Compound	Symmetry	Case	Theory	Result
Ti$_2$Pa$_2$VC$_5$	R3m, #160	(10$\bar{1}$10)-oriented surface	ML-r2SCAN	adsorption energy E$_{ads}$ of F at the r2SCAN level -2.14 eV
PtInAs	F$\bar{4}$3m, #216	(110)-oriented surface	ML-RPBE	O adsorption energy (RPBE) 0.92 eV
TaSe$_6$S$_8$	P$\bar{1}$, #2	(100)-oriented surface	an ML model of the study of adsorption in HSE06 (starting from r²SCAN's structures)	HSE06 adsorption energy of S 0.65 eV
Sc$_2$PbP	R$\bar{3}$m, #166	(10$\bar{1}$4)-oriented surface	ML-RPBE	O adsorption energy (RPBE) -1.13 eV